Estimated by a model fitted to DFT

NiB (010)/MoGe₂ (101) interface
functional: ML-estimated r2SCAN+rVV10
work of separation per unit area: 2.8 J/m²

Cu₂O (111) covered by Re (0001)
functional: ML-estimated r2SCAN+rVV10
remark: this method failed a lab check: a work of adhesion's change between two substrates
interface separation energy: 2.9 J/m²

F-43m BP(111)A on P63/mmc WSe2(0001)
functional: ML-estimated r2SCAN+rVV10
work of separation per unit area: 0.7 J/m²

Cu (110)/Cu₆Sn₅ (001) interface
functional: ML-estimated r2SCAN+rVV10
work of separation per unit area: 2.7 J/m²

I4/mmm Ba4Sb2O(101) on R-3m RbSmS2(10-14)
functional: ML-estimated r2SCAN+rVV10
work of separation per unit area: 0.6 J/m²

Sn (100)/Cr₂AlC (0001) interface
functional: ML-estimated r2SCAN+rVV10
work of separation per unit area: 3.1 J/m²

Fm-3m Ni(111) on R-3c NaNO3(0001)
functional: ML-estimated r2SCAN+rVV10
remark: this method failed a lab check: work of separation
work of separation per unit area: 1.4 J/m²

SrSn (111)/Ni₂Si (100) interface
functional: ML-estimated r2SCAN+rVV10
work of separation per unit area: 2.2 J/m²

Im-3m Ta(110) on Pnma P2O5(100)
functional: ML-estimated r2SCAN+rVV10
remark: this method failed a lab check: work of separation
work of separation per unit area: 0.7 J/m²

Fm-3m Pt(100) on Pna21 ZnSiN2(100)
functional: ML-estimated r2SCAN+rVV10
remark: this method failed a lab check: work of separation
work of separation per unit area: 2.6 J/m²

Tl (0001)/YCo₅ (101̄0) interface
functional: ML-estimated r2SCAN+rVV10
work of separation per unit area: 2.4 J/m²

SiS₂ (110)/CuSbS₂ (001) interface
functional: ML-estimated r2SCAN+rVV10
work of separation per unit area: 0.2 J/m²